Estimates, from a fitted model

For each compound: ML-estimated fundamental band gap [eV]; ML-estimated modulus of rigidity [GPa]
Ag2FeSiSe4: 1.71 16.2
P-31c Bi0.25La0.75AlTeO6: 4.11 65
Cs2Sn(TiSe3)2: 0.83 12.7
La3InCuO7: 2.12 54
Li2Ca3SiW2O12: 4.11 46.4
Cs2KYI6: 3.84 5.7
LiAgGa0.05In1.95GeS6: 2.68 17.1
LiHoSiSe4: 2.52 19.9
P21/c CeBiO2As0.06Br1.94: 2.41 23.7
Y2W4O15: 4.03 28.1
PtS0.7Se1.3: 0.83 31.0
LaGa0.9Al0.1O3: 4.63 82
BaCu2Ge0.61Sn0.39Se4: 1.68 21.9
Rb2SmInSe4: 2.53 14.3
PbCN1.9O0.1: 2.98 19.4
Mn5C4Cl2O12: 4.95 31.3
Cd7.6Ca0.4B5O15F: 3.47 34.7
Mn0.92Zn0.08O2: 1.26 78
FeN0.97As0.03: 0.62 70
Bi3S2NO11: 3.61 26.1
In0.08Ga0.92N: 2.97 107
Hf0.25Si0.75S2: 2.67 13.6
Li2HVO4: 3.73 23.0
HoAgSe2: 1.80 24.0